Surrogate-model predictions

At the ML-r2SCAN+rVV10 level, Hf3AlN(001) on a cubic gallium nitride (111)B substrate (remark: this method failed a lab check: work of separation) shows an interfacial work of separation of 4.02 J/m^2.
According to ML-r2SCAN+rVV10, V3Sb(111) on a dinickel boride (110) substrate has an interfacial work of separation of 5.23 J/m^2.
According to ML-r2SCAN+rVV10, Fm-3m Pt(110) on Pm-3m Ba3SnO(111) has an interfacial work of separation of 3.39 J/m^2.
At the ML-r2SCAN+rVV10 level, cobalt(II,III) oxide (110) on a copper niobium selenide (110) substrate shows an interfacial work of separation of 1.4 J/m^2.
At the ML-r2SCAN+rVV10 level, osmium(0001)/lanthanum gallate (100) (remark: this method failed a lab check: a work of adhesion's change between two substrates) shows an interfacial work of separation of 1.6 J/m^2.
At the ML-r2SCAN+rVV10 level, YIr2(111) on an ilmenite-type calcium stannate (0001) substrate (remark: this method failed a lab check: work of separation) shows an interfacial work of separation of 2.2 J/m^2.
According to ML-r2SCAN+rVV10, Pm-3m NbIr3(100) on Im-3m W(100) has an interfacial work of separation of 5.99 J/m^2.
According to ML-r2SCAN+rVV10, Zr2Se(100) on a zirconium trisulfide (001) substrate (remark: this method failed a lab check: work of separation) has an interfacial work of separation of 1.12 J/m^2.